crystal  symmetry  theory  IP [eV]
CZGS(0 1 0) surface  Pmn21  ML-r2SCAN  5.10